Neural-network predictions for known or invented materials (not calculations).

We ran ML-r²SCAN on rhombohedral AuCuHfGa (space group R-3m) and found that its volume is 16.4 Å³ per atom.
We ran ML-r²SCAN on tetragonal Ca2NiAl7 (space group I41md) and found that its volume is 19.4 Å³ per atom.